Within ML-r2SCAN, Ba5HgSb24O66 [P321] is found to have an atomization energy per atom of 4.43 eV per atom.
Within ML-r²SCAN+rVV10, H18C12N3ClO3 [P21/m] is found to have an atomization energy per atom of 4.59 eV per atom.
Within ML-r2SCAN, Hf4Ta16Mn15V5 [P4/mmm] is found to have an atomization energy per atom of 5.75 eV per atom.
ZnSbO3F [Pca21] was studied in ML-r²SCAN+rVV10, where its atomization energy per atom equals 4.18 eV per atom.
Within ML-r2SCAN, CsAg [R-3m] is found to have an atomization energy per atom of 1.71 eV per atom.
Within ML-r²SCAN+rVV10, Ni3Si [Pm-3m] is found to have an atomization energy per atom of 5.26 eV per atom.
Within ML-r2SCAN, Zr2HfIr [Cmcm] is found to have an atomization energy per atom of 6.76 eV per atom.
Th2TaSi7GePt4 [Pnma] was studied in ML-r2SCAN, where its atomization energy per atom equals 6.11 eV per atom.
Mn4Mo3Fe [P4/mmm] was studied in ML-r2SCAN, where its atomization energy per atom equals 4.20 eV per atom.
Within ML-r2SCAN, Be2NiSiN [P-1] is found to have an atomization energy per atom of 4.78 eV per atom.
Sc6AgNi2 [P-62m] was studied in ML-r2SCAN, where its atomization energy per atom equals 4.27 eV per atom.
Within ML-r2SCAN, ordered Cu4Se1.5Te1.5 [R-3m] is found to have an atomization energy per atom of 3.35 eV per atom.
Li2AlBS4 [I-4] was studied in ML-r2SCAN, where its atomization energy per atom equals 4.25 eV per atom.
Within ML-r²SCAN+rVV10, Cs3Y3ZrO8 [R-3m] is found to have an atomization energy per atom of 6.10 eV per atom.
Within ML-r2SCAN, HfWZn [P4/nmm] is found to have an atomization energy per atom of 5.41 eV per atom.
ZnBON [P3m1] was studied in ML-r2SCAN, where its atomization energy per atom equals 5.20 eV per atom.